compound, symmetry, case, method, ΔM_tot [μ_B]
NiRhSi2, P21/m, "neutral Ni vacancy, Ni-rich", ML-r2SCAN, 0.00
cubic Fe₂Pt₂O₇, Fd3̄m, "neutral vacant Fe site (Vac_{Fe}), μ_Fe at the Fe-rich limit", ML-r2SCAN, 4.48
hexagonal Pa₃Cu₄As₂, P6̄2m, "neutral vacant Cu site (Vac_{Cu}), μ_Cu at the Cu-rich limit", ML-r2SCAN, 0.04
Cs4FrLiFe2F12, R-3m, "neutral Cs vacancy, Cs-rich", ML-r2SCAN+U, 1.01
tetragonal La₂FeAgC, P4/mmm, "neutral vacant Ag site (Vac_{Ag}), μ_Ag at the Ag-rich limit", ML-r2SCAN, 0.04
Sn(CN2)2, Pn-3m, "neutral C vacancy, C-rich", ML-r2SCAN, 1.25
AlIr3, Pm-3m, "neutral Ir vacancy, Ir-rich", ML-r2SCAN, 0.00
CoRuGa2, Cc, "neutral Co vacancy, Co-rich", ML-r2SCAN, 1.50